Machine-learning estimates for known or invented materials.

crystal & symmetry & theory & reflectance (450 nm) [%] \\
\hline
monoclinic SrZnAl11 & No. 12 & ML-r2SCAN & 84 \\
orthorhombic V2PtP & No. 38 & ML-r2SCAN & 54 \\
tetragonal Y2RuAgC & No. 123 & ML-r2SCAN & 45 \\
tetragonal Ta9Ni21SnMo2W6 & No. 132 & ML-r2SCAN & 54 \\